According to ML-r²SCAN, Ca2MgMoN4 [Pmn21, orthorhombic] has an ε(0) of 10.7.
At the ML-r2SCAN+rVV10 and HSE06 level, TlC4N2H4Cl2 [C2/m, monoclinic] shows an ε(0) of 6.9.
At the ML-r²SCAN level, strontium selenite [P21/m, monoclinic] shows an ε(0) of 10.5.
According to ML-r2SCAN+U and HSE06, MnAu2F8 [P-1, triclinic] has an ε(0) of 5.78.
According to ML-HSE06, Lu4Sc4GaCo7O24 [I41/a, tetragonal] has an ε(0) of 17.2.
According to ML-r²SCAN, calcium iodate [P21, monoclinic] has an ε(0) of 8.2.
At the ML-r2SCAN+U and HSE06 level, Ba2Co(OH)6 [P21/c, monoclinic] shows an ε(0) of 13.1.
According to ML-r²SCAN, lanthanum strontium aluminate [P212121, orthorhombic] has an ε(0) of 17.9.
At the ML-r2SCAN+U and HSE06 level, Ba3Fe3Ru2O15 [P21, monoclinic] shows an ε(0) of 22.5.
According to ML-r²SCAN, C10H10O5Pb [P-1] has an ε(0) of 6.12.
At the ML-r²SCAN level, Sr2NBr [Pna21] shows an ε(0) of 12.7.
According to ML-r2SCAN and r2SCAN+rVV10, S3Bi2 [P-3m1, trigonal] has an ε(0) of 57.9.
At the ML-HSEsol level, KBrF [Fmm2, orthorhombic] shows an ε(0) of 6.9.
According to ML-r²SCAN, Tl6Ti2O7 [C2/m, monoclinic] has an ε(0) of 21.4.
At the ML-r2SCANh level, MgWON2 [Pna21, orthorhombic] shows an ε(0) of 32.8.
According to ML-r2SCAN and r2SCAN+rVV10, Mn2NiSe [P3m1] has an ε(0) of 17.8.
According to ML-r²SCAN, Rb2In3SeS9 [P-1] has an ε(0) of 9.7.
According to ML-HSE06, C15H12O2 [P21, monoclinic] has an ε(0) of 3.82.
According to ML-r²SCAN, BiAgO2 [R-3m, rhombohedral] has an ε(0) of 29.1.
At the ML-r²SCAN level, LiErMo2O8 [P2/c, monoclinic] shows an ε(0) of 15.6.
At the ML-r2SCAN+U and HSE06 level, CoFeAlO4 [Imma, orthorhombic] shows an ε(0) of 11.5.
According to ML-r2SCAN and r2SCAN+rVV10, Cs10Si4Te3 [P1] has an ε(0) of 8.8.
According to ML-r2SCAN and r2SCAN+rVV10, CaMg2P2 [P-3m1] has an ε(0) of 13.1.
According to ML-r2SCAN and r2SCAN+rVV10, Cd3GeCl8 [R-3m, rhombohedral] has an ε(0) of 10.7.
At the ML-r²SCAN level, Y6P3At9Ru [R-3, rhombohedral] shows an ε(0) of 12.9.
At the ML-r²SCAN level, AcMgZnP4N9 [Cc, monoclinic] shows an ε(0) of 11.7.
According to ML-r2SCANh, Cd3Al2O6 [I4/mmm, tetragonal] has an ε(0) of 14.6.
At the ML-r2SCANh level, ordered Mg0.5Hg0.5SiP2 [I-4, tetragonal] shows an ε(0) of 12.1.
At the ML-r2SCAN+U and HSE06 level, Sr2SbVO6 [I4/m] shows an ε(0) of 19.1.
According to ML-r²SCAN, zinc diphosphide [P21/c, monoclinic] has an ε(0) of 9.8.
At the ML-r²SCAN level, K3AlGe4 [Pmmn, orthorhombic] shows an ε(0) of 12.8.
At the ML-r2SCAN+rVV10 and HSE06 level, Rb2CaCeS4 [P-1, triclinic] shows an ε(0) of 11.7.